Machine-learning estimates, not calculations

## P21 HfZrO4(001) [ferroelectric hafnia (100)] on P42/mmc PtS(101)
surrogate r²SCAN+rVV10 results
interfacial work of separation: 0.89 J m⁻²

## BaSrTi2O6(100) [perovskite (110)]/Cu3VSe4(110) interface
surrogate r²SCAN+rVV10 results
interfacial work of separation: 0.98 J m⁻²

## V3B4(110)/ThGe(100) interface
surrogate r²SCAN+rVV10 results
interfacial work of separation: 3.03 J m⁻²

## Ti3AlC2(0001)/InS(101) interface
surrogate r²SCAN+rVV10 results
remark: this method failed a lab check: work of separation
interfacial work of separation: 3.49 J m⁻²

## Fm-3m NbC(100) on Fm-3m PbTe(100)
surrogate r²SCAN+rVV10 results
remark: this method failed a lab check: work of separation
interfacial work of separation: 0.88 J m⁻²

## ZrSi(010)/K2Se3(010) interface
surrogate r²SCAN+rVV10 results
remark: this method failed a lab check: work of separation
interfacial work of separation: 1.5 J m⁻²

## SrCaSi(100)/CaF2(111) interface
surrogate r²SCAN+rVV10 results
interfacial work of separation: 0.43 J m⁻²

## ilmenite-type CaSnO3(0001)/BaPdS2(110) interface
surrogate r²SCAN+rVV10 results
interfacial work of separation: 0.72 J m⁻²